Estimates from a network trained on simulations for materials that may not exist

## rhombohedral sodium uranium oxide (Na₈UO₆) in R-3, no. 148, (0001) surface
ML-DFT (r2SCAN) results
surface energy: 0.26 J/m²

## tetragonal ytterbium phosphide (YbP) in P4/mmm, no. 123, (101) surface
ML-DFT (r2SCAN) results
surface energy: 0.85 J/m²

## orthorhombic Mg(NO₃)₂ in Pca2₁, no. 29, (010) surface
ML-DFT (r2SCAN) results
surface energy: 0.24 J/m²

## trigonal titanium sulfide (TiS₂) in P-3m1, no. 164, (01-12) surface
ML-r2SCAN+rVV10 results
surface energy: 0.45 J/m²

## CdSn7In8P8S8 in P1, (-412) surface
ML-DFT (r2SCAN) results
surface energy: 0.48 J/m²

## Mo2BC in Cmcm, (010) surface
ML-DFT (r2SCAN) results
surface energy: 1.98 J/m²

## triclinic C₁₅H₁₆N₂O₂ in P-1, no. 2, (100) surface
ML-r2SCAN+rVV10 results
surface energy: 0.12 J/m²

## rhombohedral BiGeTe₂I in R3m, no. 160, (21-31) surface
ML-DFT (r2SCAN) results
surface energy: 0.22 J/m²

## SrSb3O6 in Immm, (110) surface
ML-DFT (r2SCAN) results
surface energy: 0.15 J/m²

## FeAuZn6 in P4/mmm, (001) surface
ML-DFT (r2SCAN) results
surface energy: 1.14 J/m²

## monoclinic La₄GeSbTe₂ in P2/m, no. 10, (111) surface
ML-r2SCAN+rVV10 results
surface energy: 0.69 J/m²

## orthorhombic ordered Rb₀.₅Li₀.₅Cl in Cmcm, no. 63, (010) surface
ML-DFT (r2SCAN) results
surface energy: 0.17 J/m²